Te₂O₃F₂ (P-1, no. 2), chlorine-on-oxygen substitution (Cl_O) by ML-r2SCAN+rVV10 with HSE06 band edges (remark: further charges may be stable) => E(+/0) - E_VBM 3.3 eV
TaPO₅ (P4₂/mnm, no. 136) by ML-r2SCAN+U+rVV10 => bulk elastic modulus 165 GPa
Sc2CuZn3 (R-3m), (01-15) surface by ML-r²SCAN => WF 3.8 eV
KNbO₃–Sr₀.₅Pb₀.₅HfO₃ heterointerface, strained to PbHfO₃ (001) by an ML model of a dielectric-dependent hybrid + SOC (remark: this method failed a lab check) => conduction band offset of the second layer with respect to the first layer 2.1 eV
amorphous SiGeON (26.8 at.% Si, 8.5 at.% Ge, 53.1 at.% O and 11.7 at.% N) by ML-r²SCAN (remark: a learned potential made the glass) => ε(0) 5.1
TlBiTe₂(10-14)/GeSe(100) interface by ML-r2SCAN+rVV10 with HSE06 band edges => valence band offset of the film with respect to the substrate 0.1 eV
amorphous Zn41Ge37Sr22 oxide by ML-r²SCAN (remark: a learned potential made the glass) => ε(0) 11
In₀.₅Ga₀.₅As₀.₉₃₇₅P₀.₀₆₂₅–In₀.₂₅Al₀.₇₅P heterointerface, strained to AlAs (001) by ML-HSE06 + SOC (remark: this method failed a lab check) => valence band offset of the first layer with respect to the second layer 0.9 eV